Estimates from a network trained on simulations for possibly hypothetical materials (not simulated directly).

ZnP₃Ru₄ (F4̄3m) / ML-r²SCAN / estimated band-gap energy: 0.00 eV
C12H18Br4 (Cc) / ML-r2SCAN+rVV10 / estimated band-gap energy: 4.10 eV
YMo2Ge2C (P4/mmm) / ML-r2SCAN+rVV10 / estimated band-gap energy: 0.00 eV
K₂Zn₂O₃ (P4mm) / ML-r²SCAN / estimated band-gap energy: 1.83 eV
PbSn5O12 (Cmmm) / ML-r2SCAN+rVV10 / estimated band-gap energy: 1.17 eV
C₁₀H₁₂ClNO (P1̄) / ML-r²SCAN / estimated band-gap energy: 3.36 eV
LuScAl₂Ga₂As₂Se₆ (P1) / ML-r2SCAN+rVV10 / estimated band-gap energy: 1.48 eV
FeCo4Rh5 (Pm-3m) / ML-r²SCAN / estimated band-gap energy: 0.00 eV
PuTl₂Cu₂SnSe₁₁ (C2/m) / ML-r2SCAN+rVV10 / estimated band-gap energy: 0.00 eV
C12H36Cl2MoP4 (I-42m) / ML-r2SCAN+rVV10 / estimated band-gap energy: 1.33 eV
Mo₃Mn₂GaN (Fd3̄m) / ML-r²SCAN / estimated band-gap energy: 0.00 eV
Sc₃SiB₅ (Imm2) / ML-r2SCAN+rVV10 / estimated band-gap energy: 0.00 eV